At the ML-r2SCAN+U level, Mn7IrO16 [Cmmm] shows a P(E_F) of 97 %.

According to ML-r2SCAN+rVV10 and r2SCAN, triclinic Sn2TeSeSO [P-1] has a binding energy of the electron polaron of 21 meV.

According to ML-r²SCAN, cubic Hf3V3Ge [Fd-3m] has a cohesive energy of the solid of 5.53 eV/atom.

At the ML-r2SCAN + SOC level, triclinic C5Ag5O4F [P-1] shows a r2SCAN band gap with spin-orbit coupling of 1.40 eV.

At the ML-r²SCAN level, tetragonal Mn6In10Si6Rh3C9 [P-42m] shows a density of states at the Fermi energy of 0.212 per eV per atom.

At the ML-r2SCAN+rVV10 level, Ti2AlIn2S7 [P3m1] shows a predicted hydrostatic deformation potential of the gap (dE_g/dlnV) of 1.14 eV.

According to ML-r2SCAN shifted to the HSE06 gap, triclinic AlNO4 [P-1] has a 589 nm birefringence of 0.110.

At the ML-r²SCAN level, monoclinic CuAl2(Sb2O7)2 [P21/c] shows a slope of ln(magnetic moment) vs. ln(volume) of 0.05.

At the ML-r²SCAN level, trigonal Ca10(AsS4)6Se [P-3] shows an electron effective mass along c of 1.04 mₑ.

According to ML-r2SCAN+rVV10, Hg2ScLiS4 [Pmn21] has an E-modulus of 36.4 GPa.

According to ML-r²SCAN, hexagonal Ti5Ge3O [P63/mcm] has a zero-point vibrational energy (ZPVE) of 45.2 meV/atom.

At the ML-r2SCAN+U and HSE06 level, orthorhombic BaCoO(BO3) [Pnma] shows an electronic part of the polarisability (α_el) of 9.9 Å³ per formula unit.

According to ML-r²SCAN, monoclinic Y9Co3P2C3Se4 [P2/m] has an imaginary part of the interband dielectric function at 2 eV of 9.1.

At the ML-r²SCAN level, monoclinic RbAgCoMnS3 [C2/c] shows a μ_0M of 0.009 T.

At the ML-r2SCAN shifted to the HSE06 gap level, tetragonal Fr3Cd2Cl2F5 [I4/mmm] shows a 589 nm birefringence of 0.0245.

According to ML-r²SCAN, trigonal CaTiWO6 [P-31c] has an average volume per atom of 12.7 Å³ per atom.

At the ML-r2SCAN+rVV10 level, NbPo2 [C2/m] shows a reflectivity at 550 nm of 44.2 %.

According to ML-r²SCAN, hexagonal Nd3FeGaO7 [P63] (remark: 4f moments left out) has a magnon band width of 16.9 meV.

At the ML-r2SCAN+rVV10 level, amorphous Zn50Hf27Mg23 oxide (remark: a learned potential made the glass) shows a mean number of nearest neighbours around a cation of 4.84.

According to ML-r2SCAN+rVV10 shifted to the HSE06 gap, triclinic CH6SrN2O10Re2 [P-1] has a direct optical absorption onset E_onset at 1 μm⁻¹ of 5.05 eV.

At the ML-r²SCAN level, tetragonal V2Ru3Zn [P4/mmm] shows a dielectric loss factor ε″ at 633 nm wavelength of 46.0.

According to ML-r²SCAN, tetragonal LiHfPd [I4mm] has a resistivity × MFP along the best axis of 12.9 ×10⁻¹⁶ Ω m².

According to ML-r2SCAN+rVV10, a tin(100) coating on iridium oxide (100) (rutile structure) (remark: this method failed a lab check) has an angle of contact of 0 degrees.

According to ML-r²SCAN, Nd2GeBC2 [C2/m] has a highest lattice vibrational frequency of 1533 cm^-1.